At the ML-r2SCAN+rVV10 level, a neutral Te vacancy in LiGa2Te3 [C2/m] (Te-rich) shows a formation energy E_f of 1.78 eV. According to ML-r2SCAN, a neutral vacancy on the tin sublattice in Y3Cu2Sn4 [C2/m] (Sn-rich regime) has a formation energy E_f of 1.49 eV. According to ML-r2SCAN, a neutral S vacancy in NiTa2S4 [C2/m] (S-rich) has a formation energy E_f of 3.41 eV. At the ML-r2SCAN level, a neutral vacancy on the palladium sublattice in SrCaPdO3 [C2/m] (Pd-rich regime) shows a formation energy E_f of 1.72 eV. At the ML-r2SCAN level, a neutral O vacancy in Si2Hf13O24 [C2] (O-rich) shows a formation energy E_f of 5.93 eV. According to ML-r2SCAN, a neutral vacancy on the magnesium sublattice in MgNi3Ge2 [C2/m] (Mg-rich regime) has a formation energy E_f of 1.83 eV. According to ML-r2SCAN, a neutral O vacancy in Y2O2(CN2) [P-3m1] (O-rich) has a formation energy E_f of 6.23 eV. At the ML-r2SCAN level, a neutral vacancy on the tantalum sublattice in Ru2TaIn [Fm-3m] (Ta-rich regime) shows a formation energy E_f of 3.63 eV. At the ML-r2SCAN level, a neutral vacancy on the hydrogen sublattice in Sr(OH)2 [P212121] (H-rich regime) shows a formation energy E_f of 2.58 eV. At the ML-r2SCAN+rVV10 level, a neutral vacancy on the calcium sublattice in CaSe [Fm-3m] (Ca-rich regime) shows a formation energy E_f of 7.26 eV. At the ML-r2SCAN level, a neutral vacancy on the palladium sublattice in PdS2 [C2/c] (Pd-rich regime) shows a formation energy E_f of 2.36 eV. At the ML-r2SCAN level, a neutral vacancy on the cobalt sublattice in Mg6NiCoO8 [P4/mmm] (Co-rich regime) shows a formation energy E_f of 2.77 eV. At the ML-r2SCAN level, a neutral O vacancy in Lu2MgTiO6 [P21/c] (O-rich) shows a formation energy E_f of 6.73 eV. At the ML-r2SCAN level, a neutral Se vacancy in Tl5As3Se3 [Pmm2] (Se-rich) shows a formation energy E_f of 1.32 eV. At the ML-r2SCAN level, a neutral C vacancy in C2H6O2N4 [P21/c] (C-rich) shows a formation energy E_f of 1.12 eV. At the ML-r2SCAN+rVV10 level, a neutral vacancy on the oxygen sublattice in Ca2MoO5 [Cmmm] (O-rich regime) shows a formation energy E_f of 4.08 eV. At the ML-r2SCAN level, a neutral vacancy on the cobalt sublattice in WMo2Co3Si3 [Ama2] (Co-rich regime) shows a formation energy E_f of 1.32 eV. At the ML-r2SCAN level, a neutral vacancy on the calcium sublattice in Ca2ScGeP2Pd3 [Pmmm] (Ca-rich regime) shows a formation energy E_f of 3.82 eV. According to ML-r2SCAN, a neutral vacancy on the potassium sublattice in K2Cr(ReO4)2·6H2O [P21/c] (K-rich regime) has a formation energy E_f of 3.19 eV. At the ML-r2SCAN level, a neutral Bi vacancy in BiWO4 [Pnna] (Bi-rich) shows a formation energy E_f of 0.18 eV. At the ML-r2SCAN+rVV10 level, a neutral O vacancy in KCsO [C2/m] (O-rich) shows a formation energy E_f of 4.39 eV. According to ML-r2SCAN, a neutral vacancy on the oxygen sublattice in MgVSiO4 [Cmcm] (O-rich regime) has a formation energy E_f of 6.01 eV. At the ML-r2SCAN+U level, a neutral vacancy on the boron sublattice in Sr2BO3F [C2/c] (B-rich regime) shows a formation energy E_f of 9.24 eV. According to ML-r2SCAN, a neutral Sc vacancy in ScC [Fm-3m] (Sc-rich) has a formation energy E_f of 5.02 eV.